crystal; space group; system; functional; remark; (+1/0) donor level above the valence band [eV]
La4Si2O7Se3; No. 141; substitutional Zr on the La site; ML-hybrid DFT (HSE06); further charges may be stable; 2.16
Cu2HgSiTe3Se; No. 8; substitutional Cr on the Cu site; ML-r2SCAN+rVV10 with HSE06 band edges; further charges may be stable; 0.41
Lu2HfTi3O11; No. 52; substitutional Zn on the Lu site; ML-r2SCAN with HSE06 band edges; further charges may be stable; 0.73
Cu2CdGeTe4; No. 121; H interstitial; ML-r2SCAN+rVV10 with HSE06 band edges; further charges may be stable; 0.55
ordered AlTiTa0.625Nb0.375O6; No. 1; vacant O site; ML-hybrid DFT (HSE06); further charges may be stable; 4.00
Sc2Si2O7; No. 12; substitutional Fe on the Si site; ML-r2SCAN with HSE06 band edges; further charges may be stable; 1.39
Ni2O(CN2); No. 166; vacant N site; ML-r2SCAN with HSE06 band edges; further charges may be stable; 2.05
Zn2AlO2N; No. 36; substitutional In on the Zn site; ML-hybrid DFT (HSE06); further charges may be stable; 3.27
Cu2CdGeSe2S2; No. 5; substitutional Sc on the Cd site; ML-hybrid DFT (HSE06); further charges may be stable; 1.21
Cu2AlBSe4; No. 82; substitutional Cr on the Cu site; ML-r2SCAN with HSE06 band edges; further charges may be stable; 0.78
ordered MoSe0.5S1.5; No. 156; substitutional F on the Se site; ML-hybrid DFT (HSE06); further charges may be stable; 0.66
TlLa8Ga3N12; No. 2; vacant Ga site; ML-r2SCAN+rVV10 with HSE06 band edges; further charges may be stable; 1.36